# Properties predicted by machine learning for materials that may not exist (not simulated directly)

When YPdCu<sub>2</sub> [Pnma, No. 62] is calculated with ML-r2SCAN, the permittivity at 633 nm (ε2) is 16.7. When Ca<sub>2</sub>Pt<sub>2</sub>ZnRu [Ibam, No. 72] is calculated with ML-r2SCAN, the permittivity at 633 nm (ε1) is -1.7. We ran ML-r2SCAN on BaSrLa2Mg8Pt4 [C2/m] and found that its least unscreened plasma energy over polarisations is 2.11 eV. We ran ML-r2SCAN on sodalite-type Sr<sub>4</sub>Al<sub>6</sub>O<sub>12</sub>Se and found that its largest shear d is 13.2 pC/N. We ran ML-r2SCAN+rVV10 on Sr<sub>5</sub>Sb<sub>4</sub> [Cmce, No. 64] and found that its highest phonon frequency is 173 cm-1. We ran ML-r2SCAN+rVV10 on C10H6PtN4NiS4 [P42/mmc] and found that its elastic constant (C33) is 40 GPa. When CuWB [Cmcm, No. 63] is calculated with ML-r2SCAN, the daylight through a 10 nm film is 20.2 %. When Ca<sub>2</sub>La<sub>8</sub>Mg<sub>13</sub>Al<sub>26</sub> [P4/mmm, No. 123] is calculated with ML-r2SCAN, the volume is 22.2 Å³/atom. When ZnGaAl [P3m1, No. 156] is calculated with ML-r2SCAN, the permittivity at 633 nm (ε1) is -49.1. When Y8GaAl7O24 [P-1] is calculated with ML-r2SCAN shifted to the HSE06 gap, the birefringence at 589 nm is 0.0241. When Mg<sub>2</sub>Zn<sub>2</sub>TeSe<sub>3</sub> [C2/c, No. 15] is calculated with ML-GW (G0W0 from r2SCAN), the estimated least direct gap is 3.29 eV. When LiK2AgSe2 [Ibam] is calculated with ML-r2SCAN+rVV10 shifted to the HSE06 gap, the onset of direct absorption at 10 per μm is 3.49 eV.